Surrogate-model predictions for possibly hypothetical materials:

With ML-r²SCAN+rVV10, we obtain for Na4Sr3As4 [Immm] a hole density-of-states effective mass of 1.21 m_0.
With ML-r²SCAN+rVV10, we obtain for Hf<sub>4</sub>H<sub>4</sub>FeN<sub>10</sub> [#60] a hole density-of-states effective mass of 5.4 m_0.